Estimated by a model fitted to DFT

Q: What does estimated HSE06 give for the C<sub>B</sub>–Se<sub>N</sub> center in boron nitride [F-43m]?
A: The binding energy of the complex (energy cost of separating the pair) for neutral defects is 3.33 eV.

Task: estimate the estimated HSE06 result for the Sr<sub>Al</sub>–K<sub>i</sub> center in w-aluminum nitride.
Answer: binding energy of the complex (energy cost of separating the pair) for Sr<sub>Al</sub><sup>-</sup> + K<sub>i</sub><sup>+</sup> -> (Sr<sub>Al</sub>-K<sub>i</sub>)<sup>0</sup> 0.83 eV

Q: What does surrogate HSE06 give for the Al<sub>Si</sub>–N<sub>i</sub> center in 4H-silicon carbide (remark: shallow levels aren't counted)?
A: The (+/0) thermodynamic transition level above the valence band edge is 0.53 eV.

Q: What does ML-predicted r²SCAN give for Ti-vacancy-assisted migration of Ti-site Sr in rock salt titanium nitride?
A: The migration barrier is 4.12 eV.

Task: estimate the ML-HSE06 result for the La<sub>Hf</sub>–Co<sub>i</sub> center in HZO [Pc] (an ordered alloy) (remark: shallow levels aren't counted).
Answer: (3+/2+) thermodynamic transition level above the valence band edge 0.98 eV

Task: estimate the ML-HSE06 result for the As<sub>N</sub>–Ti<sub>Ga</sub> center in wurtzite gallium nitride [P6<sub>3</sub>mc].
Answer: binding energy of the complex (energy cost of separating the pair) for E<sub>F</sub> at midgap 0.18 eV

Task: estimate the ML-estimated HSE06 result for a pair made of a S dopant on an O site and vanadium in an interstitial position in alpha-quartz silica (remark: shallow levels aren't counted).
Answer: (2+/+) thermodynamic transition level above the valence band edge 3.15 eV

Q: What does estimated r²SCAN give for Ag migration by the interstitial mechanism in HfO2 [Pca21] (polar orthorhombic, charge +2)?
A: The migration barrier is 1.69 eV.

Q: What does ML-predicted HSE06 give for interstitial F (F<sub>i</sub>) diffusion in zinc blende cadmium telluride (-1 charge state)?
A: The migration barrier is 0.91 eV.

Task: estimate the ML-r²SCAN result for Ge migration by the vacancy mechanism in MgO [Fm-3m] (rock-salt, on Mg's site, paired with a vacancy of Mg, charge 0).
Answer: migration barrier 2.46 eV

Q: What does ML-estimated HSE06 give for the B<sub>Be</sub>–Li<sub>i</sub> center in wurtzite beryllium oxide [P6<sub>3</sub>mc]?
A: The binding energy of the complex (energy cost of separating the pair) for B<sub>Be</sub><sup>-</sup> + Li<sub>i</sub><sup>-</sup> -> (B<sub>Be</sub>-Li<sub>i</sub>)<sup>2-</sup> is 3.27 eV.

Task: estimate the ML-predicted HSE06 result for the B<sub>Al</sub>–Li<sub>Al</sub> center in theta-alumina.
Answer: binding energy of the complex (energy cost of separating the pair) for B<sub>Al</sub><sup>+</sup> + Li<sub>Al</sub><sup>0</sup> -> (B<sub>Al</sub>-Li<sub>Al</sub>)<sup>+</sup> 0.73 eV

Task: estimate the ML-predicted r²SCAN result for O-vacancy-assisted migration of O-site F in rutile titanium dioxide (+1 charge state).
Answer: migration barrier 1.95 eV

Task: estimate the ML-estimated HSE06 result for Mg on Sc's site next to a vacancy of O in cubic Sc2O3 [Ia-3].
Answer: binding energy of the complex (energy cost of separating the pair) for Mg<sub>Sc</sub><sup>-</sup> + V<sub>O</sub><sup>+</sup> -> (Mg<sub>Sc</sub>-V<sub>O</sub>)<sup>0</sup> 0.46 eV

Task: estimate the estimated r²SCAN result for O-vacancy-assisted migration of O-site As in zircon-type hafnium silicate (+1 charge state).
Answer: migration barrier 2.67 eV

Task: estimate the surrogate HSE06 result for the Cl<sub>O</sub>–Sn<sub>Y</sub> center in cubic yttrium oxide [Ia-3].
Answer: binding energy of the complex (energy cost of separating the pair) for Cl<sub>O</sub><sup>+</sup> + Sn<sub>Y</sub><sup>-</sup> -> (Cl<sub>O</sub>-Sn<sub>Y</sub>)<sup>0</sup> 0.99 eV

Q: What does surrogate HSE06 give for the Co<sub>i</sub>–O<sub>i</sub> center in A-lanthanum oxide (remark: shallow levels aren't counted)?
A: The (3+/2+) thermodynamic transition level above the valence band edge is 1.48 eV.

Task: estimate the ML-predicted HSE06 result for interstitial Te (Te<sub>i</sub>) diffusion in orthorhombic disilicon dinitride oxide (neutral).
Answer: migration barrier 0.74 eV

Q: What does estimated HSE06 give for Fe on Ga's site next to Ta on Ga's site in beta-Ga2O3 [C2/m]?
A: The binding energy of the complex (energy cost of separating the pair) for E<sub>F</sub> at midgap is 0.09 eV.

Task: estimate the ML-HSE06 result for the Cl<sub>O</sub>–Nb<sub>Zr</sub> center in monoclinic zirconia [P2<sub>1</sub>/c] (remark: shallow levels aren't counted).
Answer: (+/0) thermodynamic transition level below the conduction band edge 1.14 eV

Q: What does ML-estimated HSE06 give for the N<sub>O</sub>–Sn<sub>Zn</sub> center in IGZO [P2/m] (an ordered alloy)?
A: The binding energy of the complex (energy cost of separating the pair) for E<sub>F</sub> at the CBM is 1.4 eV.

Task: estimate the ML-HSE06 result for Zn on Al's site next to a vacancy of Al in zinc-blende AlAs [F-43m].
Answer: binding energy of the complex (energy cost of separating the pair) for neutral defects 0.54 eV

Q: What does estimated HSE06 give for the Ti<sub>W</sub>–Zn<sub>W</sub> center in 2H-tungsten disulfide [P6<sub>3</sub>/mmc] (remark: shallow levels aren't counted)?
A: The (2-/3-) thermodynamic transition level above the valence band edge is 1.31 eV.

Task: estimate the surrogate HSE06 result for In on Zn's site next to Sc on Zn's site in wurtzite ZnO [P63mc].
Answer: binding energy of the complex (energy cost of separating the pair) for In<sub>Zn</sub><sup>+</sup> + Sc<sub>Zn</sub><sup>+</sup> -> (In<sub>Zn</sub>-Sc<sub>Zn</sub>)<sup>2+</sup> -0.45 eV

Task: estimate the estimated HSE06 result for the Ge<sub>W</sub>–Fe<sub>i</sub> center in 2H-tungsten diselenide.
Answer: binding energy of the complex (energy cost of separating the pair) for Ge<sub>W</sub><sup>2-</sup> + Fe<sub>i</sub><sup>+</sup> -> (Ge<sub>W</sub>-Fe<sub>i</sub>)<sup>-</sup> 1.01 eV

Task: estimate the ML-predicted r²SCAN result for interstitial Ni (Ni<sub>i</sub>) diffusion in diamond-cubic carbon (+2 charge state).
Answer: migration barrier 1.11 eV

Task: estimate the ML-estimated HSE06 result for S on Si's site next to interstitial Cr in diamond cubic Si [Fd-3m].
Answer: binding energy of the complex (energy cost of separating the pair) for E<sub>F</sub> at the CBM 1.4 eV

Q: What does ML-HSE06 give for the Zr<sub>Ca</sub>–V<sub>F</sub> center in alpha-calcium fluoride (remark: shallow levels aren't counted)?
A: The (3+/2+) thermodynamic transition level above the valence band edge is 5.92 eV.

Q: What does ML-estimated HSE06 give for the Mg<sub>Si</sub>–Sn<sub>Si</sub> center in zircon (ZrSiO<sub>4</sub>)?
A: The binding energy of the complex (energy cost of separating the pair) for Mg<sub>Si</sub><sup>2+</sup> + Sn<sub>Si</sub><sup>0</sup> -> (Mg<sub>Si</sub>-Sn<sub>Si</sub>)<sup>2+</sup> is 0.25 eV.

Task: estimate the ML-HSE06 result for the Ga<sub>Sb</sub>–Cl<sub>i</sub> center in zinc blende gallium antimonide.
Answer: binding energy of the complex (energy cost of separating the pair) for Ga<sub>Sb</sub><sup>2-</sup> + Cl<sub>i</sub><sup>+</sup> -> (Ga<sub>Sb</sub>-Cl<sub>i</sub>)<sup>-</sup> 1.03 eV

Q: What does ML-estimated HSE06 give for Sc on In's site next to Sn on In's site in bixbyite In2O3 [Ia-3]?
A: The binding energy of the complex (energy cost of separating the pair) for Sc<sub>In</sub><sup>0</sup> + Sn<sub>In</sub><sup>+</sup> -> (Sc<sub>In</sub>-Sn<sub>In</sub>)<sup>+</sup> is 0.03 eV.

Task: estimate the surrogate HSE06 result for As on Ge's site next to Be on Ge's site in diamond-cubic Ge [Fd-3m].
Answer: binding energy of the complex (energy cost of separating the pair) for E<sub>F</sub> at midgap 0.74 eV